Surrogate-model predictions (not simulated directly):

- Ca₄As₂Se [#227]: ML-r²SCAN + spin-orbit coupling spin-splitting parameter α of the conduction band 0.0000 eV Å
- NiClF [#129]: ML-r²SCAN+rVV10 and r²SCAN integrated intensity of the strongest infrared absorption band 308 km/mol
- Nb3RhIr2Al3 [P-62m]: ML-DFT-r2SCAN volume 15.7 A^3/atom
- RuSI [#61]: ML-r²SCAN+rVV10 density-of-states mass of conduction electrons 3.2 mₑ